Learned estimates of DFT results for materials that may not exist

Task: estimate the ML-DFT-r2SCAN result for monoclinic RhMgSi in P2₁/c.
Answer: minimum principal-axis bare plasma energy ħω_p,min 2.35 eV

Q: What does ML-DFT-r2SCAN give for Ba2Pt4PdZn3 in P-4m2?
A: The minimum principal-axis bare plasma energy ħω_p,min is 2.25 eV.

Task: estimate the ML-DFT-r2SCAN result for tetragonal MgY₃La₄ in P4/mmm.
Answer: minimum principal-axis bare plasma energy ħω_p,min 1.44 eV

Task: estimate the ML-DFT-r2SCAN result for orthorhombic Ru₃In₄Mg in Immm.
Answer: minimum principal-axis bare plasma energy ħω_p,min 2.62 eV

Task: estimate the ML-DFT-r2SCAN result for monoclinic HfSbS in C2/m.
Answer: minimum principal-axis bare plasma energy ħω_p,min 1.54 eV

Q: What does ML-r²SCAN+rVV10 give for monoclinic PuTh₂K₂Te₆ in P2₁/c?
A: The minimum principal-axis bare plasma energy ħω_p,min is 0.26 eV.

Q: What does ML-DFT-r2SCAN give for monoclinic Zr₃HfY₂N₆ in C2/m?
A: The minimum principal-axis bare plasma energy ħω_p,min is 5.95 eV.

Q: What does ML-DFT-r2SCAN give for Ca8Al16Cu4Pd9Au3 in I4/mmm?
A: The minimum principal-axis bare plasma energy ħω_p,min is 3.13 eV.

Task: estimate the ML-DFT-r2SCAN result for trigonal ZnRu₂Co₃ in P3̄m1.
Answer: minimum principal-axis bare plasma energy ħω_p,min 2.76 eV

Q: What does ML-DFT-r2SCAN give for ZrNi9Al2 in P4/mmm?
A: The minimum principal-axis bare plasma energy ħω_p,min is 2.40 eV.

Q: What does ML-r²SCAN+rVV10 give for Ac3SnN2 in Pmmn?
A: The minimum principal-axis bare plasma energy ħω_p,min is 1.02 eV.

Q: What does ML-DFT-r2SCAN give for trigonal Mo₂ZrN₄ in P3̄1m?
A: The minimum principal-axis bare plasma energy ħω_p,min is 1.31 eV.

Task: estimate the ML-DFT-r2SCAN result for ZrNiZn in Immm.
Answer: minimum principal-axis bare plasma energy ħω_p,min 3.65 eV

Q: What does ML-r²SCAN+rVV10 give for rhombohedral La₈P₃OPo₄ in R3̄m?
A: The minimum principal-axis bare plasma energy ħω_p,min is 1.72 eV.

Task: estimate the ML-DFT-r2SCAN result for tetragonal Mo₃Co₁₈Ga₉Mg₂ in P4₂/mcm.
Answer: minimum principal-axis bare plasma energy ħω_p,min 1.44 eV

Q: What does ML-DFT-r2SCAN give for Sr6Ir2Au in C2/m?
A: The minimum principal-axis bare plasma energy ħω_p,min is 1.99 eV.

Q: What does ML-DFT-r2SCAN give for PdRu2O6 in P321?
A: The minimum principal-axis bare plasma energy ħω_p,min is 1.21 eV.

Q: What does ML-DFT-r2SCAN give for ScPd7Te2 in I4/mmm?
A: The minimum principal-axis bare plasma energy ħω_p,min is 2.91 eV.

Task: estimate the ML-DFT-r2SCAN result for GaLaRuCu in Amm2.
Answer: minimum principal-axis bare plasma energy ħω_p,min 2.78 eV

Task: estimate the ML-DFT-r2SCAN result for Nb6FeCu2 in P-62m.
Answer: minimum principal-axis bare plasma energy ħω_p,min 3.02 eV

Task: estimate the ML-DFT-r2SCAN result for tetragonal AlAu₂CaSi in I4̄m2.
Answer: minimum principal-axis bare plasma energy ħω_p,min 5.20 eV

Task: estimate the ML-DFT-r2SCAN result for monoclinic W₂Ti₃ in C2/m.
Answer: minimum principal-axis bare plasma energy ħω_p,min 3.16 eV

Q: What does ML-DFT-r2SCAN give for monoclinic NiCo₃Sc₅Te₂As₅ in Cm?
A: The minimum principal-axis bare plasma energy ħω_p,min is 0.95 eV.

Task: estimate the ML-DFT-r2SCAN result for monoclinic Ti₂CaTe₅ in P2₁/m.
Answer: minimum principal-axis bare plasma energy ħω_p,min 0.74 eV